Machine-learning estimates, not calculations

[ML-r²SCAN+rVV10] P4/mmm TaRu(110) on I41/a HfGeO4(112) (remark: this method failed a lab check: work of separation): work per unit area to separate the interface into two free surfaces = 3.06 J m-2
[ML-r²SCAN+rVV10] Li(110) on TiC(110) (rock salt structure) (remark: this method has passed no lab check, and failed one on pairs that react): reversible work per unit area to separate the interface into two free surfaces = 2.57 J m-2